Estimates, from a fitted model

compound | ML-estimated high-frequency dielectric constant
Pb$_3$MgTa$_2$O$_9$ (lead magnesium tantalum oxide) 5.6
K$_3$NbF$_8$ (potassium niobium fluoride) 2.0
BrCl$_{27}$Cs$_9$KSb$_6$ 3.6
Yb$_2$NiO$_4$ (ytterbium nickel oxide) 4.4
Ba5Fe6HgP8 12
FeH$_2$ (iron hydride) 7.2
Ga$_{0.96}$In$_{0.04}$N (gallium indium nitride) (#186) 5.1
MgVF$_7$ (magnesium vanadium fluoride) 2.3